Compound & Functional & Remark & Result \\
\hline
Mg$_{0.125}$Zn$_{0.875}$O/Al$_{0.25}$Ga$_{0.75}$N heterojunction grown on GaN(10−10) & ML-HSE06 + SOC & this method failed a lab check & ΔE$_c$ (Al$_{0.25}$Ga$_{0.75}$N relative to Mg$_{0.125}$Zn$_{0.875}$O) 0.44 eV \\
In$_{0.6875}$Al$_{0.3125}$P/GaAs$_{0.25}$Sb$_{0.75}$ heterojunction grown on In$_{0.82}$Al$_{0.18}$As(001) & ML-HSE06 + SOC & this method failed a lab check & ΔE$_c$ (GaAs$_{0.25}$Sb$_{0.75}$ relative to In$_{0.6875}$Al$_{0.3125}$P) -0.12 eV \\
Hg0.3125Zn0.6875S0.75Se0.25/ZnS0.6875Se0.0625Te0.25 on MgSe(001) & ML-HSE06 + SOC & this method failed a lab check & ΔE$_c$ (ZnS$_{0.6875}$Se$_{0.0625}$Te$_{0.25}$ relative to Hg$_{0.3125}$Zn$_{0.6875}$S$_{0.75}$Se$_{0.25}$) 0.71 eV \\
AlP/Al0.875Ga0.125N on GaN(0001) & ML-HSE06 + SOC & this method failed a lab check & ΔE$_c$ (Al$_{0.875}$Ga$_{0.125}$N relative to AlP) 1.05 eV \\
Si0.5Ge0.4375Sn0.0625/Si on Ge(110) & ML-HSE06 + SOC & this method failed a lab check & ΔE$_c$ (Si relative to Si$_{0.5}$Ge$_{0.4375}$Sn$_{0.0625}$) -0.33 eV \\
InAs$_{0.9375}$P$_{0.0625}$/In$_{0.6875}$Ga$_{0.3125}$As heterojunction grown on InP(001) & ML-HSE06 + SOC & this method failed a lab check & ΔE$_c$ (In$_{0.6875}$Ga$_{0.3125}$As relative to InAs$_{0.9375}$P$_{0.0625}$) 0.03 eV \\
In$_{0.6875}$Al$_{0.3125}$As/InAs heterojunction grown on Zn$_{0.125}$Cd$_{0.875}$Se(001) & ML-HSE06 + SOC & this method failed a lab check & ΔE$_c$ (InAs relative to In$_{0.6875}$Al$_{0.3125}$As) -0.42 eV \\
In$_{0.375}$Al$_{0.625}$As/Al$_{0.5}$Ga$_{0.5}$As$_{0.75}$Sb$_{0.25}$ heterojunction grown on In$_{0.375}$Al$_{0.625}$P(001) & ML-HSE06 + SOC & this method failed a lab check & ΔE$_c$ (Al$_{0.5}$Ga$_{0.5}$As$_{0.75}$Sb$_{0.25}$ relative to In$_{0.375}$Al$_{0.625}$As) 0.08 eV \\
In$_{0.3125}$Ga$_{0.6875}$Sb/InAs heterojunction grown on In$_{0.54}$Al$_{0.46}$As(001) & ML-HSE06 + SOC & this method failed a lab check & ΔE$_c$ (InAs relative to In$_{0.3125}$Ga$_{0.6875}$Sb) -0.84 eV \\
Si$_{0.09375}$Ge$_{0.90625}$/In$_{0.1875}$Ga$_{0.8125}$As$_{0.25}$P$_{0.75}$ heterojunction grown on Si$_{0.40625}$Ge$_{0.59375}$(001) & ML-HSE06 + SOC & this method failed a lab check & ΔE$_c$ (In$_{0.1875}$Ga$_{0.8125}$As$_{0.25}$P$_{0.75}$ relative to Si$_{0.09375}$Ge$_{0.90625}$) 0.14 eV \\
Hg$_{0.1875}$Zn$_{0.8125}$S$_{0.375}$Te$_{0.625}$/InAs$_{0.25}$P$_{0.375}$Sb$_{0.375}$ heterojunction grown on InP(001) & ML-HSE06 + SOC & this method failed a lab check & ΔE$_c$ (InAs$_{0.25}$P$_{0.375}$Sb$_{0.375}$ relative to Hg$_{0.1875}$Zn$_{0.8125}$S$_{0.375}$Te$_{0.625}$) -0.45 eV \\
AlAs$_{0.75}$P$_{0.25}$/Al$_{0.125}$Ga$_{0.875}$As heterojunction grown on InP(001) & ML-HSE06 + SOC & this method failed a lab check & ΔE$_c$ (Al$_{0.125}$Ga$_{0.875}$As relative to AlAs$_{0.75}$P$_{0.25}$) -0.14 eV \\
Al0.125Ga0.875P/GaP on Al0.5625Ga0.4375P(001) & ML-HSE06 + SOC & this method failed a lab check & ΔE$_c$ (GaP relative to Al$_{0.125}$Ga$_{0.875}$P) 0.05 eV \\
Zn0.9375Cd0.0625Te/Cd0.3125Mg0.6875Se on InAs(001) & ML-HSE06 + SOC & this method failed a lab check & ΔE$_c$ (Cd$_{0.3125}$Mg$_{0.6875}$Se relative to Zn$_{0.9375}$Cd$_{0.0625}$Te) -0.64 eV \\
Hg$_{0.5625}$Cd$_{0.4375}$Se/InP heterojunction grown on Hg$_{0.1875}$Cd$_{0.8125}$Se(110) & ML-HSE06 + SOC & this method failed a lab check & ΔE$_c$ (InP relative to Hg$_{0.5625}$Cd$_{0.4375}$Se) 0.51 eV \\
In0.9375Ga0.0625P/In0.375Al0.625As0.875Sb0.125 on GaSb(001) & ML-HSE06 + SOC & this method failed a lab check & ΔE$_c$ (In$_{0.375}$Al$_{0.625}$As$_{0.875}$Sb$_{0.125}$ relative to In$_{0.9375}$Ga$_{0.0625}$P) 0.31 eV \\
Si$_{0.3125}$Ge$_{0.6875}$/GaAs$_{0.4375}$Sb$_{0.5625}$ heterojunction grown on GaP$_{0.9375}$Sb$_{0.0625}$(001) & ML-HSE06 + SOC & this method failed a lab check & ΔE$_c$ (GaAs$_{0.4375}$Sb$_{0.5625}$ relative to Si$_{0.3125}$Ge$_{0.6875}$) 0.01 eV \\
ZnSe/In0.1875Ga0.8125As on GaAs(110) & ML-HSE06 + SOC & this method failed a lab check & ΔE$_c$ (In$_{0.1875}$Ga$_{0.8125}$As relative to ZnSe) -0.22 eV \\
In$_{0.3125}$Ga$_{0.6875}$Sb/In$_{0.75}$Al$_{0.125}$Ga$_{0.125}$As heterojunction grown on GaSb(001) & ML-HSE06 + SOC & this method failed a lab check & ΔE$_c$ (In$_{0.75}$Al$_{0.125}$Ga$_{0.125}$As relative to In$_{0.3125}$Ga$_{0.6875}$Sb) -0.62 eV \\
Si$_{0.0625}$Ge$_{0.9375}$/In$_{0.0625}$Ga$_{0.9375}$As$_{0.9375}$P$_{0.0625}$ heterojunction grown on In$_{0.75}$Ga$_{0.25}$P(110) & ML-HSE06 + SOC & this method failed a lab check & ΔE$_c$ (In$_{0.0625}$Ga$_{0.9375}$As$_{0.9375}$P$_{0.0625}$ relative to Si$_{0.0625}$Ge$_{0.9375}$) 0.03 eV \\
Hg$_{0.5}$Zn$_{0.5}$S$_{0.625}$Te$_{0.375}$/Al$_{0.6875}$Ga$_{0.3125}$As$_{0.25}$Sb$_{0.75}$ heterojunction grown on InP(001) & ML-HSE06 + SOC & this method failed a lab check & ΔE$_c$ (Al$_{0.6875}$Ga$_{0.3125}$As$_{0.25}$Sb$_{0.75}$ relative to Hg$_{0.5}$Zn$_{0.5}$S$_{0.625}$Te$_{0.375}$) 1.03 eV \\
In$_{0.125}$Ga$_{0.875}$As$_{0.8125}$P$_{0.1875}$/GaAs$_{0.625}$P$_{0.375}$ heterojunction grown on GaAs(001) & ML-HSE06 + SOC & this method failed a lab check & ΔE$_c$ (GaAs$_{0.625}$P$_{0.375}$ relative to In$_{0.125}$Ga$_{0.875}$As$_{0.8125}$P$_{0.1875}$) 0.25 eV \\
AlAs$_{0.875}$Sb$_{0.125}$/In$_{0.8125}$Al$_{0.1875}$As heterojunction grown on In$_{0.625}$Al$_{0.375}$As(001) & ML-HSE06 + SOC & this method failed a lab check & ΔE$_c$ (In$_{0.8125}$Al$_{0.1875}$As relative to AlAs$_{0.875}$Sb$_{0.125}$) -0.56 eV \\
In0.3125Al0.6875As/In0.3125Ga0.6875As0.9375P0.0625 on AlAs0.6875Sb0.3125(001) & ML-HSE06 + SOC & this method failed a lab check & ΔE$_c$ (In$_{0.3125}$Ga$_{0.6875}$As$_{0.9375}$P$_{0.0625}$ relative to In$_{0.3125}$Al$_{0.6875}$As) -0.71 eV \\